a CoAl contact on ZnO(000-1) was studied in ML-DFT-r2SCAN, where its interfacial energy σ equals -1.93 J/m^2.

a ZrGe contact on diamond(111) was studied in ML-DFT-r2SCAN, where its interfacial energy σ equals 2.92 J/m^2.

Within ML-DFT-r2SCAN, a Pd2Ga contact on Ge(110) is found to have an interfacial energy σ of 0.61 J/m^2.

a Mo2C contact on c-BN(110) was studied in ML-DFT-r2SCAN, where its interfacial energy σ equals 4.16 J/m^2.

Within ML-DFT-r2SCAN, a Rh3Se8 contact on 3C-SiC(110) is found to have an interfacial energy σ of 1.91 J/m^2.

Within ML-DFT-r2SCAN, a PdSi contact on CdTe(110) is found to have an interfacial energy σ of 0.69 J/m^2.

Cu on AlGaN2(0001) was studied in ML-DFT-r2SCAN, where its interfacial energy σ equals 1.72 J/m^2.

Within ML-DFT-r2SCAN, a Pt3Zn contact on InAlAs2(110) is found to have an interfacial energy σ of 0.06 J/m^2.

CaAg on GaSb(110) was studied in ML-DFT-r2SCAN, where its interfacial energy σ equals -0.98 J/m^2.

Within ML-DFT-r2SCAN, a ReSi contact on N-terminated diamond(110) is found to have an interfacial energy σ of 5.07 J/m^2.

Within ML-DFT-r2SCAN, a HfGe2 contact on GaAs(001) is found to have an interfacial energy σ of 0.23 J/m^2.

Within ML-DFT-r2SCAN, a LaGa2 contact on SiGe(110) is found to have an interfacial energy σ of 0.49 J/m^2.